Crystal  Symmetry  Functional  Bulk over shear modulus
orthorhombic Co4Fe5N5Pd2  Cmmm, No. 65  ML-r2SCAN  2.5